Predictions of a model fitted to DFT for materials that may not exist:

At the ML-r2SCAN meta-GGA level, BaCaBiSbO6 (R3) shows an average LO phonon energy of 55.3 meV.
At the ML-r2SCAN meta-GGA level, Pt2As (Fm-3m) shows a light transmittance τ_v of a 10 nm layer of 26.0 %.
At the ML-r2SCAN meta-GGA level, rhombohedral Zr3Ru8Ga (No. 160) shows a net magnetization of 0.067 T.
At the ML-r2SCAN meta-GGA level, Sc8CoTe4Pd2Se4 (P2/m) shows a ρ_0λ along the best axis of 32.2 ×10⁻¹⁶ Ω m².
At the ML-r2SCAN meta-GGA level, trigonal BaBi2O6 (No. 162) shows an estimated band gap in the presence of spin-orbit coupling of 1.91 eV.
At the ML-r2SCAN meta-GGA level, MgLa2O (R3m) shows a real part of the dielectric function at 633 nm of -7.3.
At the ML-r²SCAN+rVV10 level, a (100) slab of triclinic Y3TeSe2Br3 (No. 1) shows an occupied surface-state energy relative to the VBM of 0.194 eV.
According to ML-r2SCAN meta-GGA, monoclinic CoRuZn2 (No. 11) has a universal elastic anisotropy (A_U) of 2.17.
According to ML-rev-vdW-DF2, GaScN2 (P3m1) has a mean atomic volume of 11.5 A^3/atom.
According to ML-r²SCAN+rVV10, BaClF (P4/nmm) (at 300 K) has a phonon frequency below which 50% of the heat is carried of 53.2 cm-1.
According to ML-r2SCAN meta-GGA, a (105) slab of tetragonal DyScGe (No. 139) has an isotropic part of the surface stress tensor (positive for tension) of 0.99 N/m.
According to ML-r2SCAN meta-GGA, rhombohedral Y2Ni3Si (No. 166) has a B/G ratio of 2.27.
At the ML-r2SCAN meta-GGA level, FrCsNp2V4O16 (P4/n) shows a net magnetization of 0.088 T.
According to ML-r2SCAN meta-GGA, cubic Gd3Y5O12 (No. 230) has a phonon free energy at 1000 K of -260 meV atom⁻¹.
According to ML-r²SCAN+rVV10, trigonal CrPtS (No. 164) has an intensity reflection coefficient at 650 nm of 50.9 %.
At the ML-r²SCAN+rVV10 level, EuSnP (P4/nmm) shows a sound velocity v_T (shear mode) of 2.24 km/s.